Within ML-r2SCAN+U+rVV10, Rb2CoBr4 (P21/m) is found to have an energy offset ΔE to the next same-spin valence band of 0.003 eV.

K2LaNpS4 (P2/m) was studied in ML-r2SCAN+rVV10, where its energy offset ΔE to the next same-spin valence band equals 0.096 eV.

CoAlF5 (C2/m) was studied in ML-r2SCAN+U, where its energy offset ΔE to the next same-spin valence band equals 0.040 eV.

Within ML-r2SCAN+U, Sr7Mn4O15 (P21/c) is found to have an energy offset ΔE to the next same-spin valence band of 0.001 eV.

Within ML-r²SCAN, K5PuO6 (C2/m) is found to have an energy offset ΔE to the next same-spin valence band of 0.005 eV.

Within ML-r²SCAN, GeV4O4S4 (Pmc21) is found to have an energy offset ΔE to the next same-spin valence band of 0.012 eV.

Within ML-r2SCAN+U, Mg3Mo7O24 (Pc) is found to have an energy offset ΔE to the next same-spin valence band of 0.003 eV.

Within ML-r²SCAN, K2NaMnF6 (P21/c) is found to have an energy offset ΔE to the next same-spin valence band of 0.004 eV.

Rb2MoCl2F4 (C2/m) was studied in ML-r2SCAN+U, where its energy offset ΔE to the next same-spin valence band equals 0.035 eV.

Within ML-r2SCAN+U, Ni4As2O9 (P1) is found to have an energy offset ΔE to the next same-spin valence band of 0.029 eV.

Within ML-r2SCAN+U, GdPdFeO4 (Imma) is found to have an energy offset ΔE to the next same-spin valence band of 0.091 eV.

Within ML-r2SCAN+U, RbK2UCl6 (R3) is found to have an energy offset ΔE to the next same-spin valence band of 0.000 eV.